Estimated by a model fitted to DFT

F-43m BeSe(100) on Fd-3m Ge(100); ML-predicted r2SCAN+rVV10; work of separation 0.76 J/m²